Estimates for ideal, clean interfaces

NaCl-type ThGe(100) covered by bcc V(111) by estimated r²SCAN+rVV10 => work of separation (WoS) 2.79 J m-2
Ce(111)/Ta-terminated TaB2(0001) stack by estimated r²SCAN+rVV10 (remark: this method has passed no lab check, and failed one on pairs that react) => interfacial cleavage energy 3.64 J m-2
cubic Rb2O(111) covered by hexagonal Tb(10-11) by estimated r²SCAN+rVV10 (remark: this method failed a lab check: work of separation) => work of separation (WoS) 0.86 J m-2
cubic LaTe(100) covered by CsCl-type PrHg(110) by estimated r²SCAN+rVV10 => work of separation (WoS) 1.09 J m-2
Fm-3m CaF2(111) on Fm-3m Tl2PtCl6(111) by estimated r²SCAN+rVV10 => work of separation (WoS) 0.35 J m-2
hexagonal Ni3N(11-21) covered by CrB-type NiB(111) by estimated r²SCAN+rVV10 => work of separation (WoS) 3.65 J m-2
fergusonite NdNbO4(22-1) covered by rhombohedral Pt3Te4(0001) by estimated r²SCAN+rVV10 (remark: this method failed a lab check: work of separation) => work of separation (WoS) 0.52 J m-2
trigonal SnSe2(0001) covered by trigonal TiSe2(0001) by estimated r²SCAN+rVV10 (remark: this method failed a lab check: work of separation) => work of separation (WoS) 0.28 J m-2
sulvanite-type Cu3VSe4(100) covered by B2 TbMg(100) by estimated r²SCAN+rVV10 (remark: this method failed a lab check: work of separation) => work of separation (WoS) 2.34 J m-2
tetragonal BaTiO3(110) covered by perovskite GdScO3(100) by estimated r²SCAN+rVV10 => work of separation (WoS) 2.7 J m-2
tetragonal MgF2(110) covered by monoclinic Pt5Se4(001) by estimated r²SCAN+rVV10 (remark: this method failed a lab check: work of separation) => work of separation (WoS) 0.37 J m-2
antiperovskite K3AuO(110) covered by monoclinic Cu2SiS3(010) by estimated r²SCAN+rVV10 => work of separation (WoS) 0.8 J m-2
Pm-3n Nb3Au(100) on Pm-3m HoMg(110) by estimated r²SCAN+rVV10 => work of separation (WoS) 3.02 J m-2
orthorhombic GeS(100) covered by hexagonal Ti(10-11) by estimated r²SCAN+rVV10 (remark: this method failed a lab check: work of separation) => work of separation (WoS) 3.37 J m-2
Pm-3m TmIn3(111) on P-6m2 TaN(10-11) by estimated r²SCAN+rVV10 => work of separation (WoS) 3.1 J m-2
hexagonal Ho(0001) covered by bcc Cs(100) by estimated r²SCAN+rVV10 => work of separation (WoS) 0.61 J m-2
cubic ZrRu(110) covered by cubic Mo3Ga(100) by estimated r²SCAN+rVV10 => work of separation (WoS) 4.04 J m-2
rhombohedral IrF3(01-12) covered by rhombohedral Sr3P2O8(01-12) by estimated r²SCAN+rVV10 => work of separation (WoS) 1.53 J m-2
P-3m1 HfS2(0001) on R-3m RbSmO2(10-11) by estimated r²SCAN+rVV10 => work of separation (WoS) 0.41 J m-2
trigonal SiO2(10-10) covered by hexagonal Nb2AlC(10-10) by estimated r²SCAN+rVV10 (remark: this method failed a lab check: work of separation) => work of separation (WoS) 1.95 J m-2
TiN(001)/Sn-terminated CaSnO3(010) stack by estimated r²SCAN+rVV10 (remark: this method failed a lab check: a work of adhesion's change between two substrates) => interfacial cleavage energy 2.25 J m-2
tetragonal ZnSnP2(100) covered by tetragonal Sr4As2O(001) by estimated r²SCAN+rVV10 => work of separation (WoS) 0.88 J m-2
tetragonal SrHBr(001) covered by tetragonal CoGa3(001) by estimated r²SCAN+rVV10 (remark: this method failed a lab check: work of separation) => work of separation (WoS) 0.4 J m-2
R-3m KNdTe2(0001) on P-3m1 SrMg2As2(10-11) by estimated r²SCAN+rVV10 => work of separation (WoS) 0.4 J m-2